Estimated by a model fitted to DFT

ML-predicted HSE06 predicts that Bi on Si's site next to O on C's site in 4H-SiC (P63mc) has a binding energy (energy released on pairing) for Bi(Si)• + O(C)× ⇌ (Bi(Si)–O(C))• of 2.36 eV.
ML-estimated HSE06 gives a substitutional carbon impurity at the nitrogen site adjacent to a substitutional yttrium impurity at the gallium site in wurtzite GaN (P63mc) a binding energy (energy released on pairing) for C(N)′ + Y(Ga)× ⇌ (C(N)–Y(Ga))′ of -0.43 eV.
estimated HSE06 gives a substitutional zinc impurity at the zirconium site adjacent to a hydrogen interstitial in monoclinic ZrO2 a binding energy (energy released on pairing) for Zn(Zr)′′ + H(i)′ ⇌ (Zn(Zr)–H(i))′′′ of -0.1 eV.